Surrogate-model predictions

surrogate HSE gives a complex of the O self-interstitial and the Al self-interstitial (O_i–Al_i) in theta-Al2O3 a binding energy (positive if they attract) (Fermi level at mid-gap) of 3.88 eV.